## ErWS2 (space group No. 194), Va_S⁰, S-rich growth conditions
ML-r2SCAN meta-GGA results
formation energy E_f: 3.4 eV

## MnH2CPO6 (space group No. 12)
ML-r2SCAN+U results
B0: 50 GPa

## amorphous Ge0.81Al0.19O1.905
ML-r2SCAN+rVV10 results
remark: a learned potential made the glass
volumetric mass density: 3.6 g/cm3

## CaYCuTe2Se (space group No. 63)
ML-r2SCAN meta-GGA results
B0: 49 GPa

## Fe2Sm2BeSiO(100) slab (space group No. 12)
ML-RPBE results
RPBE ΔE_ads(*S): -2.6 eV

## β-Al0.75In0.5Ga0.75O3/β-Al1.25In0.25Ga0.5O3 on β-Al0.5Ga1.5O3(−201)
an ML model of a dielectric-dependent hybrid+SOC results
remark: this method failed a lab check
hole barrier from β-Al0.75In0.5Ga0.75O3 into β-Al1.25In0.25Ga0.5O3: 0.5 eV

## Y2ZrN3 (space group No. 164)
ML-r2SCAN meta-GGA results
B0: 200 GPa

## Ta2NiAu (space group No. 99)
ML-r2SCAN meta-GGA results
ΔHf: -0.1 eV atom⁻¹

## amorphous Zr0.76Hf0.15Ta0.09O2.045
ML-r2SCAN+rVV10 results
remark: a learned potential made the glass
E-modulus: 138 GPa

## interface of gallium antimonide with GaAsSb (87.5% Sb) (substrate: GaSb(110))
ML-HSE06+SOC results
remark: this method failed a lab check
hole barrier from GaSb into GaAs0.125Sb0.875: 0.0 eV

## pyrochlore bismuth iridate (100)/cubic gallium phosphide (110)
ML-r2SCAN+rVV10 results
remark: this method failed a lab check
work of separation: 1.5 J/m²

## ordered Al0.4Ga0.6(0001) slab (space group No. 164)
ML-r2SCAN meta-GGA results
surface energy: 0.5 J/m²